A machine-learned model estimated all of the following values to approximate the stated functional; they are not calculations or measurements. Some random noise has been added.

The ML-predicted hybrid DFT (HSE06) data give the pair binding energy (neutral pair from neutral constituents, isolated defects minus complex) for an In_Sr-Zn_i pair in antiferrodistortive STO as 2.8 eV.
Turning to the Na–vacancy complex (Na_i–V_O) in θ-alumina, the ML-predicted hybrid DFT (HSE06) pair binding energy for neutral pair from neutral constituents (energy cost of separating the pair) amounts to 2.1 eV.
According to ML-predicted hybrid DFT (HSE06), the defect-pair binding energy for the nearest-neighbour pair of one Si atom in place of a host S atom and one Sb atom in place of a host S atom in 1L WS2 (remark: all defects neutral) equals 1.02 eV.
The ML-predicted hybrid DFT (HSE06) pair binding strength (energy by which the neutral pair lies below its separate neutral constituents) for substitutional S on the Se site as a nearest neighbour of the Cl-on-Se substitution in 1L WSe2 is 0.3 eV.
Method: ML-predicted hybrid DFT (HSE06); property: binding energy (positive if they attract) (between neutral defects); structure: interstitial Fe next to interstitial Nb in 3C-SiC (F-43m); value: 2.55 eV.
For reference, the ML-predicted hybrid DFT (HSE06) Eb (isolated defects minus complex) for neutral pair from neutral constituents for the Hf_{i}–V_{W} complex in 2H-tungsten disulphide is 5.7 eV.
For the P$_{\mathrm{In}}$–Au$_{\mathrm{i}}$ pair in cubic indium(III) oxide, the pair binding energy (isolated defects minus complex) for neutral defects expected from ML-predicted hybrid DFT (HSE06) is 0.9 eV.
What does ML-predicted hybrid DFT (HSE06) give for the pairing energy (isolated neutral defects minus neutral pair, positive if bound) of N at a site normally held by Se directly beside Ag occupying one W site in 1L WSe2? 0.6 eV.
